Surrogate-model predictions for real and hypothetical materials (not calculations):

[ML-r2SCAN meta-GGA] BaAlAgZn in R3m: interband imaginary permittivity ε″ at 3 eV = 7.47
[ML-r2SCAN meta-GGA] Ni₂IrMn₂Al₂ in C2/m: interband imaginary permittivity ε″ at 3 eV = 13.9
[ML-r2SCAN meta-GGA] Sr₂Ag₃Al₅ in Ibam: interband imaginary permittivity ε″ at 3 eV = 10.0
[ML-r2SCAN meta-GGA] YTaSb₂ in R-3m: interband imaginary permittivity ε″ at 3 eV = 12.6
[ML-r2SCAN meta-GGA] Nb3V8Zn in P3m1: interband imaginary permittivity ε″ at 3 eV = 20.8
[ML-r2SCAN meta-GGA] Al2In in I4/mmm: interband imaginary permittivity ε″ at 3 eV = 5.18
[ML-r2SCAN meta-GGA] YRh₄B in P6/mmm: interband imaginary permittivity ε″ at 3 eV = 13.3
[ML-r2SCAN meta-GGA] TiMoTe2 in P-3m1: interband imaginary permittivity ε″ at 3 eV = 14.5